* SiO2(100) [P41212] on an orthorhombic TiSi(210) substrate: ML-r2SCAN+rVV10 (remark: this method failed a lab check) work of separation 2.3 J/m²
* Pd4Au3In4 (Immm): ML-r2SCAN predicted band gap 0.0 eV
* CuAl2 on F-terminated diamond(111): ML-r2SCAN with HSE06 band edges (remark: this method failed a lab check) electron barrier 0.5 eV
* a-HfO2 with an YSn overlayer: ML-r2SCAN (remark: a learned potential made the glass; this method failed a lab check) effective work function 3.3 eV